Estimates for ideal, clean interfaces

{"compound": "CuAu(101) on top of PdSi(011)", "method": "ML-r2SCAN+rVV10", "remark": "this method has passed no lab check, and failed one on pairs that react", "interface separation energy [J m-2]": 2.42}
{"compound": "Ag(111) on top of ZnTiO3(10−14)", "method": "ML-r2SCAN+rVV10", "remark": "this method failed a lab check: a work of adhesion's change between two substrates", "interface separation energy [J m-2]": 0.79}